Estimates only: a machine-learned model predicted what each named method would give, and no value below is a calculation or measurement. Some random noise has been added.

The short answer is that the ML-HSE06 binding energy (neutral pair relative to its separate neutral parts, positive if bound) for germanium with an interstitial Ag atom sitting right next to the W interstitial is 0.80 eV.
The pair binding energy for a defect pair in SiGe (F-43m) with a single Cr interstitial next to Ba at a site normally held by Ge (remark: all defects neutral), according to ML-HSE06, is 2.8 eV.
ML-HSE06 complex binding energy (sum of the two neutral formation energies minus that of the neutral pair) for the 1NN complex of Ca on the Ge sublattice with a single F interstitial in quartz-type GeO2: 2.07 eV.
Property: work of separation (relaxed separated slabs minus the joined interface, per unit area, with the impurity on its preferred side); system: the Al(111)/AlF3(01-12) (rhombohedral trifluoride structure) boundary decorated with H at a coverage of 0.80 ML (remark: this method failed a lab check: a work of adhesion's change between two substrates); ML-r2SCAN+rVV10 value: about 0.9 J/m².
The predicted relaxed work of separation (impurity left on the energetically preferred surface) for Nb(110) deposited over S at a coverage of 1.00 ML on Zr-ended CaZrO3(010) (orthorhombic perovskite structure) (remark: this method failed a lab check: a work of adhesion's change between two substrates), using ML-r2SCAN+rVV10, is 0.7 J/m2.
For the nearest-neighbour configuration of substitutional Nb on the Si site and the Cu_Ge substitutional defect in SiGe, the defect binding energy (pair and separate parts all uncharged, positive means bound) at the ML-HSE06 level of theory is 2.2 eV.
For Co(0001) on LaScO3(100) (orthorhombic perovskite structure) with H impurities at 8.7e14 cm⁻² between them (remark: this method failed a lab check: a work of adhesion's change between two substrates), ML-r2SCAN+rVV10 gives the relaxed work of adhesion as 1.0 J/m².
This section concerns one Nb atom in an interstitial position at the interface that Si(001) forms with amorphous Hf2La2O7 (remark: an idealized interface; a learned potential made the glass), whose segregation energy (negative when the best interface site is more stable than a site inside the semiconductor) in ML-r2SCAN is about -0.38 eV.
[ML-r2SCAN+rVV10] The relaxed work of adhesion for the TiN(001)/CrB-type VB(111) junction incorporating 5.7e14 F atoms per square centimetre (remark: this method has passed no lab check, and failed one on pairs that react) is 1.2 J/m².
If you need the impurity-modified work of separation for Nb(110) in contact with corundum-type Al2O3(11-20) across an interface containing Cl at 0.40 monolayer coverage (remark: not checked against measurements), ML-r2SCAN gives 0.3 J/m².
